Estimates, from a fitted model

Hint: Bi₅S₇ has an ML-estimated indentation hardness of 142 HV.
Hint: Mn0.98Zn0.02Bi has an ML-estimated indentation hardness of 118 HV.
Hint: Ga₂GeRuO₆ has an ML-estimated indentation hardness of 1986 HV.
Hint: ErCrSn₄ has an ML-estimated indentation hardness of 301 HV.
Hint: CoIn₂.₅₅Ga₀.₄₅ has an ML-estimated indentation hardness of 283 HV.